Machine-learning estimates, not calculations

formula; case; theory; result
orthorhombic Si2N2O; interstitial Ti atoms in the 0 charge state; surrogate r2SCAN; long-range migration barrier 0.84 eV
wurtzite BeO; Ba_Be–V_Be pair [-2]; surrogate r2SCAN; migration barrier 2.5 eV
Sc2O3; Cl_O with a neighbouring V_O [+1], bixbyite; ML-predicted HSE06; kinetic barrier to long-range diffusion 3.08 eV
wurtzite ZnO; diffusing Au interstitials [+3]; estimated r2SCAN; hopping barrier for long-range diffusion 1.3 eV